ML estimates:

We ran ML-r2SCAN meta-GGA on amorphous In64Al20Ti16 oxide (remark: a learned potential made the glass) and found that its static relative permittivity is 16.3. We ran ML-r2SCAN meta-GGA on a-HfO2-Nb2O5-SiO2 (20 mol% SiO2 and 11.1 mol% Nb2O5, balance HfO2) (remark: a learned potential made the glass) and found that its static relative permittivity is 15.7. When a-TiO2-Al2O3-HfO2-ZrO2 (21.2 mol% Al2O3, 20.6 mol% HfO2 and 3.6 mol% ZrO2, balance TiO2) is calculated with ML-r2SCAN meta-GGA (remark: a learned potential made the glass), the static relative permittivity is 18.9. We ran ML-r2SCAN meta-GGA on a-In2O3-Ga2O3-Al2O3 (18 mol% Ga2O3 and 10 mol% Al2O3, balance In2O3) (remark: a learned potential made the glass) and found that its static relative permittivity is 14.7. We ran ML-r2SCAN meta-GGA on a-Te46Ta32Pt11Se11 (remark: a learned potential made the glass) and found that its static relative permittivity is 19.7. When a-SiO2-TiO2-CaO (37 mol% TiO2 and 10 mol% CaO, balance SiO2) is calculated with ML-r2SCAN meta-GGA (remark: a learned potential made the glass), the static relative permittivity is 9.1. When amorphous Ta48Ti24Ge19Zr9 oxide is calculated with ML-r2SCAN meta-GGA (remark: a learned potential made the glass), the static relative permittivity is 17.4. When a-ZnO-MgO-Ta2O5-In2O3 (24.4 mol% MgO, 11.6 mol% Ta2O5 and 4.7 mol% In2O3, balance ZnO) is calculated with ML-r2SCAN meta-GGA (remark: a learned potential made the glass), the static relative permittivity is 15.0. When a-Ta2O5-Y2O3-SiO2 (23 mol% SiO2 and 18.6 mol% Y2O3, balance Ta2O5) is calculated with ML-r2SCAN meta-GGA (remark: a learned potential made the glass), the static relative permittivity is 15.9. We ran ML-r2SCAN meta-GGA on amorphous B2O3-doped SiO2 (20.5 mol% B2O3) (remark: a learned potential made the glass) and found that its static relative permittivity is 3.64. We ran ML-r2SCAN meta-GGA on a-Se78In15Ge7 (remark: a learned potential made the glass) and found that its static relative permittivity is 13.0. We ran ML-r2SCAN meta-GGA on a-Si0.48La0.37Zr0.15ON0.54 (remark: a learned potential made the glass) and found that its static relative permittivity is 17.1. We ran ML-r2SCAN meta-GGA on a-Hf0.49La0.45Zr0.06O1.45N0.22 (remark: a learned potential made the glass) and found that its static relative permittivity is 23.2. When amorphous Y77W18Co5 oxide is calculated with ML-r2SCAN meta-GGA (remark: a learned potential made the glass), the static relative permittivity is 18.3. We ran ML-r2SCAN meta-GGA on a-Al0.85Hf0.15O0.63N0.63 (remark: a learned potential made the glass) and found that its static relative permittivity is 11.6. We ran ML-r2SCAN meta-GGA on a-ZrO2-Bi2O3-TiO2-Nb2O5 (19.6 mol% Bi2O3, 13.9 mol% TiO2 and 7 mol% Nb2O5, balance ZrO2) (remark: a learned potential made the glass) and found that its static relative permittivity is 25.5. We ran ML-r2SCAN meta-GGA on a-HfO2-SiO2-P2O5 (32 mol% SiO2 and 14.3 mol% P2O5, balance HfO2) (remark: a learned potential made the glass) and found that its static relative permittivity is 8.4. When a-GeO2-TiO2-SiO2 (15 mol% TiO2 and 15 mol% SiO2, balance GeO2) is calculated with ML-r2SCAN meta-GGA (remark: a learned potential made the glass), the static relative permittivity is 6.15. When amorphous Ge44As5Al34Se17 is calculated with ML-r2SCAN meta-GGA (remark: a learned potential made the glass), the static relative permittivity is 15.8. We ran ML-r2SCAN meta-GGA on amorphous Nb64Te36 oxide (remark: a learned potential made the glass) and found that its static relative permittivity is 25.8. When a-Ga0.76La0.24O1.5 is calculated with ML-r2SCAN meta-GGA (remark: a learned potential made the glass), the static relative permittivity is 14.5. We ran ML-r2SCAN meta-GGA on amorphous TiO2/Ta2O5-doped ZrO2 (16.5 mol% TiO2 and 3.1 mol% Ta2O5) (remark: a learned potential made the glass) and found that its static relative permittivity is 24.4. When a-Te59Ti31As10 is calculated with ML-r2SCAN meta-GGA (remark: a learned potential made the glass), the static relative permittivity is 24.1. When a-Se72Sb18Ga10 is calculated with ML-r2SCAN meta-GGA (remark: a learned potential made the glass), the static relative permittivity is 18.4. When a-Ta2O5-MgO-Al2O3-La2O3 (40 mol% MgO, 16 mol% Al2O3 and 2.4 mol% La2O3, balance Ta2O5) is calculated with ML-r2SCAN meta-GGA (remark: a learned potential made the glass), the static relative permittivity is 14.9. We ran ML-r2SCAN meta-GGA on amorphous Sb43Ge6Te51 (remark: a learned potential made the glass) and found that its static relative permittivity is 41.3. When a-Nb2O5-PbO (34.7 mol% PbO, balance Nb2O5) is calculated with ML-r2SCAN meta-GGA (remark: a learned potential made the glass), the static relative permittivity is 24.1. When amorphous ZrO2-doped Y2O3 (9.5 mol% ZrO2) is calculated with ML-r2SCAN meta-GGA (remark: a learned potential made the glass), the static relative permittivity is 18.5. When a-TiO2-SiO2-Ta2O5 (20.9 mol% SiO2 and 4.7 mol% Ta2O5, balance TiO2) is calculated with ML-r2SCAN meta-GGA (remark: a learned potential made the glass), the static relative permittivity is 19.3. When a-Ge83C11O6 (2.374 g/cc) is calculated with ML-r2SCAN meta-GGA (remark: a learned potential made the glass), the static relative permittivity is 21.6. We ran ML-r2SCAN meta-GGA on a-Zr0.9La0.1O1.65N0.2 (remark: a learned potential made the glass) and found that its static relative permittivity is 25.5. When amorphous Zn74Al18W8 oxide is calculated with ML-r2SCAN meta-GGA (remark: a learned potential made the glass), the static relative permittivity is 12.6.